Pt2ScInTe5 [C2/m] was studied in ML-r2SCAN+rVV10, where its formation energy equals -0.6 eV per atom.
melt-quenched amorphous Ti<sub>0.76</sub>La<sub>0.24</sub>O<sub>1.88</sub> was studied in ML-r2SCAN+rVV10 (remark: a learned potential made the glass), where its Young's modulus of elasticity equals 110 GPa.